Surrogate-model predictions

{"compound": "monoclinic HfO2", "system": "vanadium interstitial neighboring sulfur replacing oxygen", "method": "estimated HSE06", "binding energy (positive if they attract) (S_O(0) + vanadium_i(0) → S_O–vanadium_i(0)) [eV]": 0.5}
{"compound": "2H-MoS2", "space_group": "P63/mmc", "system": "niobium replacing molybdenum neighboring boron replacing molybdenum", "method": "ML-estimated HSE06", "binding energy (positive if they attract) (B_Mo(0) + Nb_Mo(-1) → B_Mo–Nb_Mo(-1)) [eV]": 0.14}
{"compound": "wurtzite AlN", "space_group": "P63mc", "system": "Si on Al's site next to interstitial Na", "method": "estimated HSE06", "binding energy (positive if they attract) (Si_Al(-1) + Na_i(+1) → Si_Al–Na_i(0)) [eV]": 1.47}
{"compound": "α-Al2O3", "system": "niobium replacing aluminum neighboring molybdenum replacing aluminum", "method": "estimated HSE06", "binding energy (positive if they attract) (Mo_Al(+1) + Nb_Al(+1) → Mo_Al–Nb_Al(+2)) [eV]": 0.02}
{"compound": "wurtzite BeO", "space_group": "P63mc", "system": "nickel interstitial neighboring the cobalt interstitial", "method": "ML-predicted HSE06", "binding energy (positive if they attract) (Fermi level at the valence band's top) [eV]": -3.27}
{"compound": "Ge", "system": "lithium interstitial neighboring arsenic on a lattice site", "method": "ML-HSE06", "binding energy (positive if they attract) (As_Ge(+1) + Li_i(+1) → As_Ge–Li_i(+2)) [eV]": -0.33}
{"compound": "GaP", "system": "carbon interstitial neighboring a phosphorus vacancy", "method": "surrogate HSE06", "binding energy (positive if they attract) (v_P(0) + C_i(0) → v_P–C_i(0)) [eV]": 2.72}
{"compound": "GaN", "system": "gallium interstitial neighboring the fluorine interstitial", "method": "ML-HSE06", "binding energy (positive if they attract) (Fermi level at the valence band's top) [eV]": 0.8}
{"compound": "h-BN", "space_group": "P63/mmc", "system": "chlorine interstitial neighboring carbon replacing nitrogen", "method": "ML-estimated HSE06", "binding energy (positive if they attract) (Fermi level at mid-gap) [eV]": 2.88}
{"compound": "monoclinic O2Zr", "system": "tungsten replacing zirconium neighboring titanium replacing zirconium", "method": "surrogate HSE06", "binding energy (positive if they attract) (Fermi level at mid-gap) [eV]": 0.25}
{"compound": "3C-SiC", "space_group": "F-43m", "system": "Cl on C's site next to Cl on C's site", "method": "ML-predicted HSE06", "binding energy (positive if they attract) (Cl_C(+1) + Cl_C(+1) → Cl_C–Cl_C(+2)) [eV]": 0.23}
{"compound": "α-quartz O2Si", "system": "lithium interstitial neighboring an oxygen-on-silicon antisite", "method": "ML-estimated HSE06", "binding energy (positive if they attract) (O_Si(0) + Li_i(+1) → O_Si–Li_i(+1)) [eV]": 0.98}